Estimates, from a fitted model

For each compound: ML-estimated bulk modulus K [GPa]; ML-estimated average atomic volume [Å³]
Zn4MgTe5, 47, 29.1
Tl2CoH12W2O14, 33, 11.11
SnCd, 46, 24.7
Au2Si, 130, 16.72
Tm6GeS11, 77, 21.3
Ti0.942Co1.902Mo0.1076Ir0.0484, 200, 12.54
NaCaMg2Cl7, 28, 23.9
ScSiTe3, 30, 29.8
IrTiV (Fm-3m), 220, 14.62
Zr2.86F2.9O1.1, 110, 13.99
Sm2BaFe2O7, 150, 13.11
Ba2.85Sr0.15TaMoO8.5, 80, 14.86
SiH4, 3.5, 13.79
Fe2.85Mn0.15N1.1, 170, 10.25
SrCsIF2, 27, 29.0
MnLaO2 (R-3m), 110, 14.61
In3Sb5.8Te1.2, 33, 32.0
Eu2Zn3Si3O12, 120, 12.65
Cd2Si, 63, 21.9
TcNd2, 52, 26.7
Ge7Ru3, 160, 15.74
BiSb (Fm-3m), 38, 32.8
Eu2Ge2O7, 120, 13.47
Ta0.28Mo0.72B2 (P6/mmm), 300, 8.54
Eu4Si3S12, 48, 22.8
KOs4P12, 160, 15.90
Y0.01Sc0.99H1.9, 90, 9.31
Bi2Zn2Eu, 40, 28.4
NaCuTe4, 28, 28.9
Sb2SeO6 (P-1), 63, 13.59
CaHF, 62, 13.22
Pd2Au2O7, 110, 12.15